Estimated by a model fitted to DFT

ML-r2SCAN gives Si_int with charge -2 in InGaAs2 (space group P-4m2) (ordered zinc-blende) a long-range migration barrier of 0.86 eV.

estimated r2SCAN predicts that Mg migration by the interstitial mechanism in ZnTe (space group F-43m) (zinc-blende, charge +2) has an energy barrier for diffusion (excluding formation) of 0.75 eV.

estimated r²SCAN gives vanadium hopping between interstitial positions in AlAs (space group #216) (zinc-blende, +1 charge state) a migration barrier of 1.26 eV.

ML-predicted r2SCAN gives interstitial Ta [0] in YF3 (orthorhombic) a migration barrier of 1.02 eV.

ML-predicted r2SCAN predicts that Ti migration by the interstitial mechanism in SnO (space group P4/nmm) (tetragonal, charge +1) has an activation energy for migration of 0.85 eV.

ML-predicted r2SCAN predicts that C atom at an interstitial site in charge state +4 in CdTe (zinc-blende) has a migration barrier of 1.26 eV.

ML-r2SCAN gives Mo atom at an interstitial site carrying total charge 0 in GaP (space group F-43m) (zinc-blende) an activation energy for migration of 1.2 eV.

estimated r2SCAN gives Sc migration by the vacancy mechanism in Si (space group Fd-3m) (diamond-cubic, on Si's site, paired with a vacancy of Si, charge +1) a long-range migration barrier of 2.05 eV.

surrogate r2SCAN predicts that vacancy-mediated oxygen diffusion in Au (space group Fm-3m) (fcc, on Au's site, paired with a vacancy of Au) has a migration barrier of 0.55 eV.

estimated r2SCAN predicts that mobile interstitial Sb in the +3 charge state in rutile TiO2 has an energy barrier for diffusion (excluding formation) of 1.43 eV.

estimated r2SCAN predicts that Mn migration by the vacancy mechanism in Ge (space group Fd-3m) (diamond-cubic, on Ge's site, paired with a vacancy of Ge, charge +2) has an energy barrier for diffusion (excluding formation) of 1.1 eV.

ML-predicted r2SCAN predicts that silicon migration by the interstitial mechanism in Y2O3 (space group Ia-3) (bixbyite, charge +2) has a diffusion barrier of 2.01 eV.